- cubic Xe (110) on chalcopyrite ZnSnSb2 (101): ML-r2SCAN+rVV10 with HSE06 band edges ΔEv (Xe relative to ZnSnSb2) -3.7 eV
- Al4Cd9Lu2Se18 [P3121]: ML-r²SCAN electronic dielectric permittivity εel (r2SCAN meta-GGA) 6.1
- MoRuTaTi [F-43m]: ML-r²SCAN predicted bandgap 0.0 eV
- Br2ClMn3P [Pm]: ML-r2SCAN+rVV10 mh* 1.0 m0
- Ga17Ge19Sb21S43 glass (at.%): ML-r2SCAN+D3 (remark: a learned potential made the glass) predicted energy gap excluding band tails 1.5 eV
- C4H6MnO5 [Pna21]: ML-r²SCAN (remark: without LO-TO splitting) top zone-centre optical mode 3247 cm⁻¹
- NbO [Pm-3m]: ML-r²SCAN shear elastic modulus 164 GPa
- La2P3Rh4 (211) surface [I-4m2]: ML-r²SCAN E_surf 1.3 J/m2
- BrCaCsI3Na [Cmc21]: ML-r2SCANh static dielectric constant κ 7
- Al2MgZr [R-3m]: ML-r²SCAN (remark: without LO-TO splitting) top zone-centre optical mode 349 cm⁻¹
- amorphous SiO2/HfO2 stack with an oxide layer whose cations are 75% silver and 25% zirconium: ML-r²SCAN (remark: a learned potential made the glass; this method failed a lab check; the HfO2 is largely crystalline) shift in threshold voltage -0.84 V
- CuLi10MoO6 [P1]: ML-HSE06 electronic dielectric constant 4.2
- Ni2PtTi2 [P4/mbm]: ML-r²SCAN predicted bandgap 0.0 eV
- Br15Mn2Na6Rb3 [P4/mbm]: ML-r2SCAN+U+rVV10 mh* 5 m0
- LaScO3/LaGa0.75Sc0.25O3 heterojunction, (001) orientation, at the in-plane lattice constant of BiScO3: an ML model of a dielectric-dependent hybrid with spin–orbit coupling (remark: this method failed a lab check) ΔEv (LaScO3 relative to LaGa0.75Sc0.25O3) 0.0 eV
- C2GaHf4P (11-22) surface [P-6m2]: ML-r²SCAN electron work function 3.7 eV